Predictions of a model fitted to DFT for possibly hypothetical materials (not first-principles results)

We ran ML-HSE06 + SOC on a GaAsSb (Sb fraction 0.75)/Hg0.0625Cd0.9375S0.75Se0.25 heterostructure (substrate: GaAs(110)) (remark: this method failed a lab check) and found that its valence band offset Ev(GaAs0.25Sb0.75) − Ev(Hg0.0625Cd0.9375S0.75Se0.25) is 1.84 eV.